Estimated by a model fitted to DFT

{"compound": "ZnAl2O4 (110) on a CsAu (110) substrate", "method": "ML-predicted r2SCAN+rVV10", "work of separation (WoS) [J/m^2]": 0.73}
{"compound": "InAs (110) on a ScNbO4 (110) substrate", "method": "ML-predicted r2SCAN+rVV10", "work of separation (WoS) [J/m^2]": 0.47}
{"compound": "Ti2O (10-10) on a Ca3BiN (100) substrate", "method": "ML-predicted r2SCAN+rVV10", "remark": "this method failed a lab check: work of separation", "work of separation (WoS) [J/m^2]": 2.23}
{"compound": "Fm-3m Pd(111) on Fm-3m LiBr(110)", "method": "ML-predicted r2SCAN+rVV10", "remark": "this method failed a lab check: work of separation", "work of separation (WoS) [J/m^2]": 0.75}
{"compound": "LaAlO3 (10−14)/Cu (111) interface", "method": "ML-predicted r2SCAN+rVV10", "remark": "this method failed a lab check: a work of adhesion's change between two substrates", "interfacial cleavage energy [J/m^2]": 1.06}
{"compound": "Cu2HgSiSe4 (010) on a SnS (100) substrate", "method": "ML-predicted r2SCAN+rVV10", "work of separation (WoS) [J/m^2]": 0.31}
{"compound": "AgCoO2 (10-10) on a Sr4P2O (110) substrate", "method": "ML-predicted r2SCAN+rVV10", "work of separation (WoS) [J/m^2]": 1.01}
{"compound": "α-W (100) on a TaAs2 (20-1) substrate", "method": "ML-predicted r2SCAN+rVV10", "work of separation (WoS) [J/m^2]": 3.92}
{"compound": "Ag (100) on an YGe (111) substrate", "method": "ML-predicted r2SCAN+rVV10", "work of separation (WoS) [J/m^2]": 1.78}
{"compound": "Ir (100) on a NaTmS2 (10-14) substrate", "method": "ML-predicted r2SCAN+rVV10", "remark": "this method failed a lab check: work of separation", "work of separation (WoS) [J/m^2]": 2.19}
{"compound": "Pd3Sn (111) on a Cu2GeTe3 (121) substrate", "method": "ML-predicted r2SCAN+rVV10", "work of separation (WoS) [J/m^2]": 1.47}
{"compound": "Fe3Si (111) on a SrIn2P2 (0001) substrate", "method": "ML-predicted r2SCAN+rVV10", "remark": "this method failed a lab check: work of separation", "work of separation (WoS) [J/m^2]": 3.2}
{"compound": "TiGa3 (001) on a LaCuOSe (102) substrate", "method": "ML-predicted r2SCAN+rVV10", "remark": "this method failed a lab check: work of separation", "work of separation (WoS) [J/m^2]": 1.43}
{"compound": "Cu6Sn5 (100) on a SrZrN2 (10-14) substrate", "method": "ML-predicted r2SCAN+rVV10", "remark": "this method failed a lab check: work of separation", "work of separation (WoS) [J/m^2]": 1.26}
{"compound": "ZnGeP2 (100) on a BiOF (001) substrate", "method": "ML-predicted r2SCAN+rVV10", "work of separation (WoS) [J/m^2]": 0.36}
{"compound": "LaRu2 (100) on a BaSrTi2O6 (100) [perovskite (110)] substrate", "method": "ML-predicted r2SCAN+rVV10", "remark": "this method failed a lab check: work of separation", "work of separation (WoS) [J/m^2]": 1.7}